Surrogate-model predictions

| crystal | space group | system | method | remark | result |
|---|---|---|---|---|---|
| CaF2 | No. 225 | fluorine-cadmium pair (F(Ca)–Cd(Ca)) | surrogate DFT-HSE06 | shallow levels aren't counted | (3+/2+) defect level below the bottom of the conduction band 7.81 eV |
| AlAs | - | vacancy-vacancy pair (V(Al)–V(Al)) | estimated DFT-HSE06 | shallow levels aren't counted | (0/-) defect level below the bottom of the conduction band 1.37 eV |
| theta-Al2O3 | - | germanium-calcium pair (Ge(Al)–Ca(Al)) | surrogate DFT-HSE06 | shallow levels aren't counted | (0/2-) defect level below the bottom of the conduction band 0.92 eV |
| 4H-SiC | P63mc | Pt on C's site next to interstitial F | estimated DFT-HSE06 | shallow levels aren't counted | (+/0) defect level below the bottom of the conduction band 1.9 eV |
| ZrSiO4 | No. 141 | titanium-lanthanum pair (Ti(Si)–La(Zr)) | ML-predicted DFT-HSE06 | shallow levels aren't counted | (+/0) defect level below the bottom of the conduction band 6.25 eV |
| GaN | - | carbon-carbon pair (C(i)–C(i)) | ML-estimated DFT-HSE06 | shallow levels aren't counted | (2+/+) defect level below the bottom of the conduction band 1.9 eV |
| ZnTe | - | chromium-tantalum pair (Cr(i)–Ta(Zn)) | ML-estimated DFT-HSE06 | shallow levels aren't counted | (0/-) defect level below the bottom of the conduction band 0.38 eV |
| hafnon (HfSiO4) | - | vacancy-vacancy pair (V(O)–V(Hf)) | estimated DFT-HSE06 | shallow levels aren't counted | (2-/4-) defect level below the bottom of the conduction band 2.31 eV |
| zincblende Si0.5Ge0.5 | - | sodium-fluorine pair (Na(i)–F(Si)), chemically ordered alloy | ML-predicted DFT-HSE06 | shallow levels aren't counted | (0/-) defect level below the bottom of the conduction band 0.1 eV |
| anatase TiO2 | No. 141 | nitrogen-bromine pair (N(i)–Br(O)) | ML-estimated DFT-HSE06 | shallow levels aren't counted | (6+/4+) defect level below the bottom of the conduction band 2.16 eV |
| zinc-blende InP | F-43m | interstitial Cr next to interstitial Fe | ML-DFT-HSE06 | shallow levels aren't counted | (+/0) defect level below the bottom of the conduction band 0.28 eV |
| hexagonal La2O3 | - | nitrogen-arsenic pair (N(O)–As(O)) | ML-predicted DFT-HSE06 | shallow levels aren't counted | (+/0) defect level below the bottom of the conduction band 2.64 eV |
| zinc-blende GaSb | F-43m | I on Sb's site next to a vacancy of Sb | ML-predicted DFT-HSE06 | shallow levels aren't counted | (+/-) defect level below the bottom of the conduction band 0.13 eV |
| GaAs | - | tungsten-tin pair (W(Ga)–Sn(Ga)) | surrogate DFT-HSE06 | shallow levels aren't counted | (3+/2+) defect level below the bottom of the conduction band 1.26 eV |
| cubic BAs | - | titanium-silicon pair (Ti(B)–Si(As)) | ML-estimated DFT-HSE06 | shallow levels aren't counted | (0/-) defect level below the bottom of the conduction band 0.12 eV |
| diamond (C) | - | chromium-niobium pair (Cr(i)–Nb(C)) | surrogate DFT-HSE06 | shallow levels aren't counted | (+/0) defect level below the bottom of the conduction band 1.8 eV |
| monoclinic HfO2 | P21/c | W on Hf's site next to interstitial Cu | ML-DFT-HSE06 | shallow levels aren't counted | (-/2-) defect level below the bottom of the conduction band 0.67 eV |
| α-quartz GeO2 | No. 152 | sulfur-sodium pair (S(O)–Na(Ge)) | ML-DFT-HSE06 | shallow levels aren't counted | (2-/3-) defect level below the bottom of the conduction band 1.23 eV |
| 2H-WS2 | P63/mmc | O on S's site next to Zn on W's site | estimated DFT-HSE06 | shallow levels aren't counted | (-/2-) defect level below the bottom of the conduction band 0.82 eV |
| β-Si3N4 | No. 176 | gallium-aluminum pair (Ga(N)–Al(Si)) | ML-predicted DFT-HSE06 | shallow levels aren't counted | (2-/3-) defect level below the bottom of the conduction band 0.59 eV |
| rutile SnO2 | No. 136 | cadmium-carbon pair (Cd(Sn)–C(Sn)) | ML-estimated DFT-HSE06 | shallow levels aren't counted | (+/0) defect level below the bottom of the conduction band 2.27 eV |
| wurtzite BeO | No. 186 | zirconium-phosphorus pair (Zr(Be)–P(O)) | ML-predicted DFT-HSE06 | shallow levels aren't counted | (4+/3+) defect level below the bottom of the conduction band 8.94 eV |
| monoclinic ZrO2 | - | cobalt-tungsten pair (Co(i)–W(Zr)) | ML-DFT-HSE06 | shallow levels aren't counted | (0/-) defect level below the bottom of the conduction band 0.7 eV |
| antiferrodistortive TiSrO3 | - | vacancy-molybdenum pair (V(Sr)–Mo(Ti)) | ML-estimated DFT-HSE06 | shallow levels aren't counted | (-/2-) defect level below the bottom of the conduction band 0.15 eV |
| cubic Sc2O3 | Ia-3 | Al on Sc's site next to C on O's site | ML-estimated DFT-HSE06 | shallow levels aren't counted | (4+/2+) defect level below the bottom of the conduction band 2.87 eV |
| Si | - | sodium-potassium pair (Na(i)–K(i)) | ML-DFT-HSE06 | shallow levels aren't counted | (2+/+) defect level below the bottom of the conduction band 0.02 eV |
| hexagonal BN | - | potassium-molybdenum pair (K(i)–Mo(B)) | surrogate DFT-HSE06 | shallow levels aren't counted | (+/0) defect level below the bottom of the conduction band 2.26 eV |
| cubic Y2O3 | - | selenium-gallium pair (Se(O)–Ga(O)) | surrogate DFT-HSE06 | shallow levels aren't counted | (7+/5+) defect level below the bottom of the conduction band 5.35 eV |
| Ge | - | nitrogen-vacancy pair (N(i)–V(Ge)) | surrogate DFT-HSE06 | shallow levels aren't counted | (+/0) defect level below the bottom of the conduction band 0.71 eV |
| AlN | - | phosphorus-chlorine pair (P(N)–Cl(N)) | ML-predicted DFT-HSE06 | shallow levels aren't counted | (3+/2+) defect level below the bottom of the conduction band 5.47 eV |
| ordered Hf0.5Zr0.5O2 | No. 7 | strontium-iron pair (Sr(Hf)–Fe(Hf)), chemically ordered alloy | ML-estimated DFT-HSE06 | shallow levels aren't counted | (4-/5-) defect level below the bottom of the conduction band 0.01 eV |
| alpha-quartz SiO2 | - | yttrium-magnesium pair (Y(Si)–Mg(Si)) | ML-predicted DFT-HSE06 | shallow levels aren't counted | (2-/3-) defect level below the bottom of the conduction band 2.82 eV |